amorphous Ca-Mg-La (43 at.% Mg and 8 at.% La, balance Ca); ML-r2SCAN (remark: a learned potential made the glass); energy of formation ΔE$_f$ 0.03 eV/atom
amorphous In60Sn20Ga20 oxide; ML-r2SCAN+rVV10 (remark: a learned potential made the glass); energy of formation ΔE$_f$ -1.82 eV/atom
amorphous Te-Se-Ge (31 at.% Se and 17 at.% Ge, balance Te); ML-r2SCAN+rVV10 (remark: a learned potential made the glass); energy of formation ΔE$_f$ 0.00 eV/atom
amorphous SiAlCaON (20.2 at.% Si, 16.5 at.% Al, 4.5 at.% Ca, 37 at.% O and 21.7 at.% N); ML-r2SCAN+rVV10 (remark: a learned potential made the glass); energy of formation ΔE$_f$ -2.37 eV/atom